Machine-learning estimates for possibly hypothetical materials.

When Sc5Pb3 on β-Ga2O3(100) is calculated with ML-r²SCAN with HSE06 band edges (remark: this method failed a lab check), the Schottky barrier Φn is 0.00 eV.

When a tantalum disilicide contact to diamond(110) is calculated with ML-r²SCAN with HSE06 band edges (remark: this method failed a lab check), the Schottky barrier Φn is 4.32 eV.

When YCu2 on Si(001), with segregated Ca is calculated with ML-r²SCAN with HSE06 band edges (remark: this method failed a lab check), the Schottky barrier Φn is 0.20 eV.

We ran ML-r²SCAN with HSE06 band edges on a MoRh₃ contact to diamond(001) (remark: this method failed a lab check) and found that its Schottky barrier Φn is 4.36 eV.

When a NbGa₃ contact to beryllium telluride (001) is calculated with ML-r²SCAN with HSE06 band edges (remark: this method failed a lab check), the Schottky barrier Φn is 1.58 eV.

When VB on BP(110) is calculated with ML-r²SCAN with HSE06 band edges (remark: this method failed a lab check), the Schottky barrier Φn is 1.31 eV.

When a PtCoO₂ contact to O-terminated diamond(111) is calculated with ML-r²SCAN with HSE06 band edges (remark: this method failed a lab check), the Schottky barrier Φn is 3.72 eV.

When a titanium hydride contact to aluminum nitride (0001̄) is calculated with ML-r²SCAN with HSE06 band edges (remark: this method failed a lab check), the Schottky barrier Φn is 1.77 eV.

We ran ML-r²SCAN with HSE06 band edges on YNi3 on SiGe(001) (remark: this method failed a lab check) and found that its Schottky barrier Φn is 0.42 eV.

When a calcium monosilicide contact to c-BN(001) is calculated with ML-r²SCAN with HSE06 band edges (remark: this method failed a lab check), the Schottky barrier Φn is 2.84 eV.

We ran ML-r²SCAN with HSE06 band edges on a ZrMo₂ contact to silicon(111) (remark: this method failed a lab check) and found that its Schottky barrier Φn is 0.30 eV.

We ran ML-r²SCAN with HSE06 band edges on a lanthanum monoselenide contact to 3C-SiC(001) (remark: this method failed a lab check) and found that its Schottky barrier Φn is 0.71 eV.